Estimates for ideal, clean interfaces

We ran surrogate r²SCAN+rVV10 on P63/mmc Mg(0001) on Cmcm CaSO4(001) (remark: this method failed a lab check: work of separation) and found that its work of separation is 0.35 J/m². When Fm-3m Pd(100) on P-31m Ta2N(0001) is calculated with surrogate r²SCAN+rVV10, the work of separation is 5.98 J/m².